Crystal  Symmetry  Theory  Remark  Highest phonon wavenumber at q = 0 (without LO–TO splitting) [cm^-1]
Fe7 Ge3 S13  Cc, no. 9  ML-DFT-r2SCAN  without LO-TO splitting  401
disodium molybdate (Na2MoO4)  P-1, no. 2  ML-DFT-r2SCAN  without LO-TO splitting  932
C4H10BN3  P21/c, no. 14  ML-r²SCANh  without LO-TO splitting  3252
bismuth telluride BiTe3  R-3m, no. 166  ML-r²SCANh  without LO-TO splitting  139
sodium plutonium fluoride NaPu2F12  P-1, no. 2  ML-r²SCAN+rVV10  without LO-TO splitting  651
silver vanadium sulfide Ag3VS4  Pmn21, no. 31  ML-DFT-r2SCAN  without LO-TO splitting  440
Hf2V3Ga  R-3m  ML-DFT-r2SCAN  without LO-TO splitting  288
ordered Rb0.75K0.25GaO2  P212121, no. 19  ML-DFT-r2SCAN  without LO-TO splitting  793